Task: estimate the ML-r2SCAN, against HSE06's band edges result for Rh on Si's site in Si3N4 (P63/m).
Answer: energy separation between the deepest defect level and the nearest band edge 2.51 eV